crystal & space group & system & method & remark & result \\
\hline
GaIn$_{26}$P$_{27}$ & F$\bar{4}$3m, No. 216 & - & ML-GW (G0W0 from r2SCAN) & - & estimated bandgap 1.5 eV \\
ordered LiIn$_{0.5}$Al$_{0.5}$ & R$\bar{3}$m, No. 166 & (10$\bar{1}$19) slab & ML-RPBE & - & RPBE ΔE$_{ads}$(*O) -1.5 eV \\
TlInO4H2 & P21/m & - & ML-r2SCAN & - & hole effective mass 2.5 m0 \\
ZrO$_{2}$ with a largely disordered CdTc overlayer & - & - & ML-r2SCAN & a learned potential made the glass; this method failed a lab check & effective work function 3.9 eV \\
monolayer SnS on Fe(100) & - & - & ML-r2SCAN+rVV10 with HSE06 band edges & this method failed a lab check & Schottky barrier to the conduction band 0.8 eV \\
TaO$_{2}$(110) (P4$_{2}$/mnm)/SiC(110) (F$\bar{4}$3m) Schottky contact & - & - & ML-r2SCAN+rVV10 with HSE06 band edges & this method failed a lab check & Schottky barrier to the conduction band 0.6 eV \\
KLiO$_{2}$Zn & C2/m, No. 12 & zinc self-interstitial (Zn$_\text{i}$) & ML-r2SCAN with HSE06 band edges & further charges may be stable & ε(1+/0) − E$_{v}$ 3.2 eV \\
CuSnTe & P-1 & - & ML-r2SCAN & - & ħω_p 3.2 eV \\
TaMoPd2 & P4/mmm & - & ML-r2SCAN & - & bulk modulus K 241 GPa \\
Ta$_{3}$B$_{4}$/InP(110) stack & - & - & ML-r2SCAN & - & interfacial energy γ 1.6 J m⁻² \\
CdSn$_{5}$Te$_{6}$ & C2/m, No. 12 & - & ML-r2SCAN+rVV10 & - & estimated bandgap 0.0 eV \\
Sn (elemental tin) & I4$_{1}$/amd, No. 141 & vacancy-mediated tin self-diffusion, path: the easiest & ML-r2SCAN on a learned potential's paths & - & migration energy 0.1 eV \\
SiC$_{2}$N$_{4}$(100) (Pn$\bar{3}$m)/LaCuOS(001) (P4/nmm) interface & - & - & ML-r2SCAN+rVV10 with HSE06 band edges & - & VBO (film − the substrate) -2.0 eV \\
BrCl$_{5}$Cs$_{2}$Hf & I4mm, No. 107 & - & ML-HSE06 & - & electronic dielectric constant 2.9 \\
VPO$_{4}$·2H$_{2}$O & P2$_{1}$/c, No. 14 & - & ML-r2SCAN+U and HSE06 & - & electronic dielectric constant 2.8 \\
Al$_{4}$CuZr & I4/mmm, No. 139 & - & ML-r2SCAN & - & electrical resistivity at 300 K 13 μΩ-cm \\
Ga$_{4}$Ge$_{4}$Y$_{3}$ & Immm, No. 71 & (121) slab & an ML model of the study of adsorption in HSE06 (starting from r2SCAN+rVV10's structures) & - & HSE06 adsorption energy of CO -0.6 eV \\
amorphous Sb63B18Te19 oxynitride with 5% N & - & - & ML-r2SCAN+rVV10 & a learned potential made the glass & formation energy -1.5 eV per atom \\
AlC$_{4}$Ge$_{2}$La$_{5}$Tc & I4mm, No. 107 & - & ML-r2SCAN & - & formation energy per atom -0.5 eV per atom \\
Mg$_{2}$P$_{3}$Sc$_{2}$ & F222, No. 22 & - & ML-r2SCAN & - & ħω_p 2.2 eV \\
Ca$_{2}$Mg$_{2}$P$_{3}$ & C2/m, No. 12 & temperature: 300 & ML-r2SCAN+rVV10 & - & Tr(κ$_{L}$)/3 of the isotopically pure material at room temperature (BTE, r2SCAN functional) 4 W/(m·K) \\
a-Ge$_{43}$Te$_{29}$S$_{28}$ & - & - & ML-r2SCAN with HSE06's shift & a learned potential made the glass; this method failed a lab check & estimated optical band gap (Tauc) 0.6 eV \\
In$_{0.4375}$Al$_{0.375}$Ga$_{0.1875}$As/In$_{0.125}$Ga$_{0.875}$As$_{0.6875}$P$_{0.3125}$ heterojunction, coherently strained to (001)-oriented AlAs & - & - & ML-HSE06 with spin–orbit coupling & this method failed a lab check & VBO (first layer − the second layer) 0.0 eV \\
1L-MoS$_{2}$ channel with a Ca$_{0.6}$Hf$_{0.4}$O$_{1.4}$ dielectric & - & - & ML-r2SCAN with hybrid band edges & a learned potential made the glass; this method failed a lab check & CBO (insulator − the semiconductor) 3.4 eV \\